Provenance: each value below was estimated by a machine-learned model emulating the named method, and none was calculated or measured. Some random noise has been added.

For a complex of a substitutional yttrium impurity at the silicon site and a substitutional nitrogen impurity at the oxygen site (Y_Si–N_O) in tetragonal O4SiZr (No. 141), surrogate HSE06 gives the complex binding energy (neutral defects, positive means attraction) as 1.3 eV.
In surrogate r²SCAN+rVV10, the relaxed work of separation (impurity left on the energetically preferred surface) associated with the Sn(100)-on-delafossite-structured PdCoO2(01-12) interface carrying 9.7 atoms of H per square nanometre (remark: this method has passed no lab check, and failed one on pairs that react) is 1.0 J/m^2.
For LaGa2 on Si(001) with a substitutional Mg atom at the interface (remark: an idealized interface), the surrogate r²SCAN segregation energy (minimum dopant energy over interface sites minus its energy within the semiconductor) is -3.3 eV.
This section concerns interstitial Zr neighboring interstitial Pt in zinc-blende Si₀.₅Ge₀.₅ (atomically ordered alloy), whose binding energy Eb (> 0 is attractive) for neutral defects in surrogate HSE06 is 1.0 eV.
Surrogate HSE06 | interstitial Ag next to interstitial Al in Si2N2O (Cmc21) | binding energy of the complex for neutral pair from neutral constituents (positive if bound) | 0.9 eV
Turning to a pair made of Se substituting for N and As substituting for Ga in wurtzite gallium mononitride, the surrogate HSE06 binding energy (positive if they attract) (between neutral defects) amounts to -0.4 eV.
Estimated relaxed work of adhesion for a layer of Sr(111) on a substrate of CuAl2-structured W2B(101) with Cl impurities at 4.1e14 cm⁻² sandwiched between them (remark: this method has passed no lab check, and failed one on pairs that react) (surrogate r²SCAN+rVV10): 2.2 J/m^2.
What does surrogate r²SCAN give for the segregation energy (dopant energy at the best interface site minus that inside the semiconductor) of Se occupying one Si site placed at the La3In-on-Si(001) interface (remark: an idealized interface)? about -3.5 eV.
The surrogate r²SCAN number for the interface segregation energy (referenced to the dopant inside the semiconductor, negative if the best interface site attracts it) of an extra Zr atom between lattice sites where Nb5Si3 meets Ge(111) (remark: an idealized interface) is -2.38 eV.
For the impurity-modified work of separation of Pd(111) in contact with Ti-terminated aluminium diboride-structured TiB2(0001) across an interface containing C at 12.6 atoms per nm² (remark: this method has passed no lab check, and failed one on pairs that react), surrogate r²SCAN+rVV10 yields 3.01 J/m^2.
Estimated total association energy (energy released when the vacancy and all dopants come together, all species neutral) for a single GaTeV defect in Ge (surrogate HSE06): 3.5 eV.
For Ni on Ge's site next to W on Ge's site in diamond-cubic Ge (Fd-3m), the surrogate HSE06 pairing energy (positive = bound) for neutral defects is 0.9 eV.
We consider one Ge atom in place of a host Si atom sitting between the CuS2 film and the Si(001) surface (remark: an idealized interface), for which the surrogate r²SCAN interfacial segregation energy (energy at the preferred interface site, taking the semiconductor interior as zero) is -0.3 eV.
